A fitted model's guesses for known or invented materials (not first-principles results):

crystal & symmetry & system & functional & ionization potential (IP) [eV] \\
\hline
LiYMn3O8 & Cm & (11-1) surface & ML-r2SCAN+rVV10 & 5.90 \\